# ML estimates for possibly hypothetical materials

Compound  Space group  Theory  States at the Fermi level [per eV per atom]
trigonal Al3Mg3MoV2  P-3m1  ML-r2SCAN  0.459
Pt6GaSn2  P-62m  ML-r2SCAN  0.299
orthorhombic CaFe2NSb  Cmcm  ML-r2SCAN  0.085
La7In9GaNi3Ag14Pd7  Pm  ML-r2SCAN  0.504
tetragonal Hf6PRh5Ti3  P-4m2  ML-r2SCAN  0.706
rhombohedral PSnZr2  R3m  ML-r2SCAN  0.516
monoclinic AlCaCu7Pd8  P2/m  ML-r2SCAN  0.262
orthorhombic NiPdSrZn  Amm2  ML-r2SCAN  0.459
orthorhombic CVZn  Fdd2  ML-r2SCAN  0.419
hexagonal GePt2Te2  P6_3/mmc  ML-r2SCAN+rVV10  0.389
tetragonal Pd4Sb3Sr2Ti  P-4m2  ML-r2SCAN  0.522
tetragonal Au2BaCaSr  I4/mmm  ML-r2SCAN  0.619